# Properties predicted by machine learning (not first-principles results)

Task: estimate the ML-r²SCAN result for NaTmZn3Sb3F25 (Cm) (at 300 K).
Answer: phonon thermal conductivity of the isotopically pure crystal 0.93 W/mK

Q: What does ML-r²SCAN give for LiYGeO4 (P1)?
A: The isotopically pure average lattice thermal conductivity at 300 K (r2SCAN, BTE) is 6.3 W/mK.

Q: What does ML-r²SCAN give for Y4HfSi2O12 (C2/m, No. 12) (temperature: 300)?
A: The isotopically pure average lattice thermal conductivity at 300 K (r2SCAN, BTE) is 5.9 W/mK.

Q: What does ML-r2SCAN+rVV10 give for Na2S (P2_1/c, No. 14) (300 K)?
A: The phonon thermal conductivity of the isotopically pure crystal is 2.34 W/mK.

Q: What does ML-r2SCAN+rVV10 give for ordered BiTe0.5Se2.5 (P-3, No. 147)?
A: The isotopically pure average lattice thermal conductivity at 300 K (r2SCAN, BTE) is 1.06 W/mK.

Task: estimate the ML-r2SCAN+rVV10 result for Na4Ca2CuCl9 (Pca2_1, No. 29).
Answer: isotopically pure average lattice thermal conductivity at 300 K (r2SCAN, BTE) 0.65 W/mK

Q: What does ML-r²SCAN give for Si2GaSe4 (C2/m, No. 12) (300 K)?
A: The phonon thermal conductivity of the isotopically pure crystal is 1.50 W/mK.

Q: What does ML-r2SCAN+U give for BaVF4·2H2O (C2/c) (at 300 K)?
A: The phonon thermal conductivity of the isotopically pure crystal is 1.32 W/mK.

Q: What does ML-r2SCAN+rVV10 give for Al8Zn8TeSe16S3 (P21)?
A: The isotopically pure average lattice thermal conductivity at 300 K (r2SCAN, BTE) is 6.5 W/mK.

Q: What does ML-r²SCAN give for Rb2IrAgH6 (P-3m1, No. 164) (temperature: 300)?
A: The isotopically pure average lattice thermal conductivity at 300 K (r2SCAN, BTE) is 2.05 W/mK.

Q: What does ML-r²SCAN give for LaNiPoO6 (C2) (temperature: 300)?
A: The isotopically pure average lattice thermal conductivity at 300 K (r2SCAN, BTE) is 4.7 W/mK.

Q: What does ML-r²SCAN give for CaSi2C2O8 (Pnma, No. 62) (300 K)?
A: The phonon thermal conductivity of the isotopically pure crystal is 2.52 W/mK.

Task: estimate the ML-r²SCAN result for SrLu2ZnO5 (Pnma, No. 62) (300 K).
Answer: phonon thermal conductivity of the isotopically pure crystal 3.9 W/mK

Task: estimate the ML-r²SCAN result for TaAsO4 (P-1) (at 300 K).
Answer: phonon thermal conductivity of the isotopically pure crystal 2.77 W/mK

Task: estimate the ML-r2SCAN+U result for MnVO4 (R-3m, No. 166) (300 K).
Answer: phonon thermal conductivity of the isotopically pure crystal 11.4 W/mK

Task: estimate the ML-r²SCAN result for PbHfGe2O7 (C2, No. 5) (temperature: 300).
Answer: isotopically pure average lattice thermal conductivity at 300 K (r2SCAN, BTE) 1.50 W/mK

Task: estimate the ML-r2SCAN+rVV10 result for MgAl2P2Se (P-31c, No. 163) (temperature: 300).
Answer: isotopically pure average lattice thermal conductivity at 300 K (r2SCAN, BTE) 10.3 W/mK

Task: estimate the ML-r2SCAN+rVV10 result for SrInAlS4 (Cmcm, No. 63) (300 K).
Answer: phonon thermal conductivity of the isotopically pure crystal 3.15 W/mK

Task: estimate the ML-r²SCAN result for CsZr2Cu5Te4Se3 (Immm, No. 71) (temperature: 300).
Answer: isotopically pure average lattice thermal conductivity at 300 K (r2SCAN, BTE) 0.82 W/mK

Q: What does ML-r2SCAN+rVV10 give for RbAg3Sn4Ge3Si3As12 (P1, No. 1)?
A: The isotopically pure average lattice thermal conductivity at 300 K (r2SCAN, BTE) is 0.83 W/mK.

Task: estimate the ML-r2SCAN+rVV10 result for Sn2GeAs4 (Pc, No. 7) (temperature: 300).
Answer: isotopically pure average lattice thermal conductivity at 300 K (r2SCAN, BTE) 7.9 W/mK

Task: estimate the ML-r²SCAN result for Mg2SnO4 (P2_1/m, No. 11) (temperature: 300).
Answer: isotopically pure average lattice thermal conductivity at 300 K (r2SCAN, BTE) 9.0 W/mK

Task: estimate the ML-r2SCAN+U result for GdBiO3 (R-3, No. 148) (300 K).
Answer: phonon thermal conductivity of the isotopically pure crystal 3.10 W/mK

Q: What does ML-r²SCAN give for Ho(TeO3)Br (Pnma, No. 62) (300 K)?
A: The phonon thermal conductivity of the isotopically pure crystal is 1.46 W/mK.

Task: estimate the ML-r2SCAN+rVV10 result for BeAl4Ga2SeS11 (P-1, No. 2) (temperature: 300).
Answer: isotopically pure average lattice thermal conductivity at 300 K (r2SCAN, BTE) 5.4 W/mK

Q: What does ML-r²SCAN give for KMgTlF8 (P4/mbm, No. 127) (300 K)?
A: The phonon thermal conductivity of the isotopically pure crystal is 1.00 W/mK.

Task: estimate the ML-r²SCAN result for ZrWO5 (P-1, No. 2) (temperature: 300).
Answer: isotopically pure average lattice thermal conductivity at 300 K (r2SCAN, BTE) 5.8 W/mK

Q: What does ML-r²SCAN give for HgZn7(O2)8 (R-3)?
A: The isotopically pure average lattice thermal conductivity at 300 K (r2SCAN, BTE) is 4.8 W/mK.

Q: What does ML-r²SCAN give for Ra8Bi4O17 (Cm) (temperature: 300)?
A: The isotopically pure average lattice thermal conductivity at 300 K (r2SCAN, BTE) is 0.78 W/mK.

Task: estimate the ML-r2SCAN+rVV10 result for MgGa2Se4 (Cccm, No. 66) (300 K).
Answer: phonon thermal conductivity of the isotopically pure crystal 3.06 W/mK

Q: What does ML-r²SCAN give for MgP2N4 (R-3, No. 148)?
A: The isotopically pure average lattice thermal conductivity at 300 K (r2SCAN, BTE) is 38 W/mK.

Task: estimate the ML-r²SCAN result for Ga5P3Te2S (Pmm2) (at 300 K).
Answer: phonon thermal conductivity of the isotopically pure crystal 12.6 W/mK